Properties predicted by machine learning for known or invented materials

Q: What does ML-r2SCAN+U and HSE06 give for Cu7Co17O32 [P-4m2]?
A: The electronic permittivity is 5.9.